Source of all values: a machine-learned model estimating the named method's output, not calculations or measurements. Some random noise has been added.

Entry for the vacancy-centred S2Sb2V cluster in Si (Fd-3m) (remark: all defects neutral): ML-predicted HSE06 total vacancy-dopant binding energy = 9.0 eV.
For reference, the ML-predicted HSE06 binding energy (energy released when two neutral defects form a neutral pair) for Si (Fd-3m) containing Ga on the Si sublattice and the Nb interstitial as nearest neighbours is 1.40 eV.
Turning to the N_i defect bound to the vacancy-dopant cluster Sn4V in Ge (Fd-3m), the ML-predicted HSE06 neutral-interstitial binding energy amounts to 2.77 eV.
Evaluating the pair stabilization energy (energy saved by combining two neutral defects into a neutral complex) for the nearest-neighbour configuration of Al at an interstitial site and the Ni_Ge substitutional defect in SiGe, ordered as zinc blende (the real alloy is random) with ML-predicted HSE06 gives about 2.8 eV.
The ML-predicted HSE06 number for the overall binding energy of a vacancy whose nearest neighbours include four Sb in Si (remark: all defects neutral) is 6.1 eV.
Turning to a dopant-vacancy complex of composition As2SV in Ge (Fd-3m) (remark: all defects neutral), the ML-predicted HSE06 total cluster binding energy amounts to 5.43 eV.
The predicted binding energy (drop in energy from two distant neutral defects to one neutral pair) for the N-on-Ge substitution adjacent to Ru on the Ge sublattice in SiGe, ordered as zinc blende (the real alloy is random), using ML-predicted HSE06, is about 1.55 eV.
ML-predicted HSE06 predicts the total binding energy (fully separated minus clustered, neutral charge states throughout) for the Sb3BiV cluster in silicon to be about 6.3 eV.
If you need the defect binding energy (pair and separate parts all uncharged, positive means bound) for a complex of an interstitial S atom and the Na_Si substitutional defect at nearest-neighbour separation in SiGe, ordered as zinc blende (the real alloy is random), ML-predicted HSE06 gives 2.7 eV.
The ML-predicted HSE06 value of the binding energy (energy released when two neutral defects form a neutral pair) for an interstitial Ru atom paired with Ca on the Ge sublattice at nearest-neighbour distance in SiGe, ordered as zinc blende (the real alloy is random) is 2.7 eV.
Within ML-predicted HSE06, the binding energy (drop in energy from two distant neutral defects to one neutral pair) for S on the Si sublattice next to one Co atom in place of a host Si atom in SiGe, ordered as zinc blende (the real alloy is random) comes to 1.64 eV.
System: F at an interstitial site bound to a single Zn2V defect in silicon; functional: ML-predicted HSE06; interstitial binding energy (relative to the existing neutral cluster and a distant neutral interstitial, positive if bound): about 3.22 eV.
As for one W atom in an interstitial position bound to the vacancy-centred B4V cluster in germanium (remark: all defects neutral), the incremental interstitial binding energy with ML-predicted HSE06 comes out at 4.8 eV.
